A fitted model's guesses for known or invented materials (not calculations)

formula	space group	theory	remark	result
BL SiAs₂	-	ML-r²SCAN+rVV10	this method failed a lab check	work of separation 0.291 J/m²
1L-GaS on a VN(100) electrode	-	ML-r²SCAN+rVV10 with HSE06 band edges	this method failed a lab check	electron barrier 0.40 eV
1L-MoS₂ on a Cu₃Au(111) electrode	-	ML-r²SCAN+rVV10	-	unrelaxed work of separation 0.84 J/m²
Ga₂Mo₃O₁₂(010) slab	No. 32	ML-r²SCAN	-	surface energy 0.57 J/m2
BaCsNbS₄	No. 11	ML-r²SCAN	-	shear modulus 7.9 GPa
amorphous (Ta₂O₅)₀.₃₅₃(TiO₂)₀.₅₆₁(Bi₂O₃)₀.₀₈₆	-	ML-r²SCAN+rVV10	a learned potential made the glass	Young's modulus 94 GPa
amorphous (La₂O₃)₀.₄₁₈(MgO)₀.₅₈₂	-	ML-r²SCAN+rVV10	a learned potential made the glass	formation energy -3.33 eV/atom
PrGaO3	Pnma	ML-r²SCAN, quasi-harmonic to first order	-	mean linear thermal expansion at 300 K by r2SCAN 8.4 10⁻⁶/K
Li2WO4	Fd-3m	ML-HSE	-	electronic permittivity 3.18
BaGe₀.₅Ti₀.₅O₃/BaTi₀.₂₅Hf₀.₇₅O₃ interface, coherently strained to (001)-oriented K₀.₅Ag₀.₅TaO₃	-	an ML model of a dielectric-dependent hybrid with spin–orbit coupling	this method failed a lab check	electron barrier from the first layer into the second -0.13 eV
ErAu on SiGe(110)	-	ML-r²SCAN with HSE06 band edges	this method failed a lab check; 4f levels left out	electron barrier 0.60 eV
Ca₃In₉Pt₂	No. 71	ML-r²SCAN	-	formation energy -0.56 eV/atom
GaPd₅Sc	No. 123	ML-r²SCAN	-	bulk modulus 152 GPa
TiCr₂/β-Ga₂O₃(100) stack	-	ML-r²SCAN with HSE06 band edges	this method failed a lab check	electron barrier 0.21 eV
Ba₃O₄Zn(101̄0) slab	No. 186	ML-r²SCAN	-	ionization energy 2.91 eV
film of LiCl(100) on ZnAs(001)	-	ML-r²SCAN+rVV10 with HSE06 band edges	-	valence offset (film less substrate) -3.58 eV
Ca₄P₂O(001)/BaBr₂(100) interface	-	ML-r²SCAN+rVV10	this method failed a lab check	work of separation 0.45 J/m²
Si₆Y(100) slab	No. 63	ML-r²SCAN	-	work function 4.28 eV
Bi₃Ga₃Y₁₀	No. 189	ML-r²SCAN	-	formation energy -0.76 eV/atom
As₈Ho₃La₅	No. 166	ML-r²SCAN+rVV10	4f levels left out	predicted band gap 0.00 eV
BiZn6IO12	R-3	ML-r²SCAN+rVV10	-	predicted band gap 0.97 eV
amorphous Hf60Zr18Ti11Al11 oxide	-	ML-r²SCAN+rVV10	a learned potential made the glass	Young's modulus 146 GPa
I₂O₂W	No. 9	ML-r²SCAN+rVV10	-	hole mass 0.67 m_e
RbS₂Tb	No. 141	ML-r²SCAN+rVV10	4f levels left out	predicted band gap 2.55 eV